Predictions of a model fitted to DFT (not simulated directly)

[ML-DFT (r2SCAN)] CoMnNd₂O₆ in P2₁/c: mean atomic volume = 12 Å³/atom
[ML-r2SCAN+U] NbTaSr₂O₆ in P2₁/c, at 300 K: median phonon group velocity (heat-carrying modes) = 2.8 km s⁻¹
[ML-DFT (r2SCAN)] Sn2VO2 in I4/mmm: bulk resistivity × electron mean free path = 16 ×10⁻¹⁶ Ω m²
[ML-DFT (r2SCAN)] Si₅Ir₃ in Cmmm: ε2 at 5 eV excluding the intraband (Drude) term = 15